Approximate values from a learned model for possibly hypothetical materials (not calculations).

Calculations on TlIO₄ (thallium periodate) (I4₁/a) with ML-r²SCAN + spin-orbit coupling yield a conduction spin splitting of 0.0 meV.